Surrogate-model predictions

GeO2 (P42/mnm), Nb migration by the interstitial mechanism, rutile, charge +5 by ML-estimated DFT-HSE06 → migration barrier 1.49 eV